Estimates from a network trained on simulations for known or invented materials

cubic Ti6Mn6Al2ZnRh [Fm-3m] by ML-r2SCAN => formation energy -0.30 eV per atom